Neural-network predictions for materials that may not exist

Within ML-DFT-r2SCAN, TaPtV (F-43m) is found to have a Poisson's ratio ν of 0.305.